# Predictions of a model fitted to DFT for known or invented materials (not calculations)

With ML-HSE06, we obtain for SiCrSbO6 in P-1, triclinic a sub-bandgap reflectance of 0.11.
With ML-r2SCAN, we obtain for RhAgZn2 intermetallic in P4/mmm, tetragonal an elastic modulus c13 of 129 GPa.
With ML-r2SCAN, we obtain for CsIr(SO4)2 in P21/c a formation enthalpy with spin-orbit coupling of -1.4 eV/atom.
With ML-r2SCAN, we obtain for Hf6Nb6VGaRh10 in Cmmm a P-wave velocity V_P of 4.9 km s⁻¹.